Learned estimates of DFT results for possibly hypothetical materials

Calculations on YPa7O19 [P-6c2, #188] with ML-r2SCAN meta-GGA yield an energy of formation of -3.89 eV per atom.

Calculations on the TiNb2Zn2In (0001) surface [R-3m, #166] with ML-r2SCAN meta-GGA yield a work function of 4.20 eV.

With ML-r2SCAN meta-GGA, we obtain for the Al4In2Ga5Ir (11-23) surface [R3m, #160] a work function of 4.22 eV.

Calculations on ScGa(VO4)2 [Pmc21, #26] with ML-r2SCAN+U yield a bulk modulus of 114 GPa.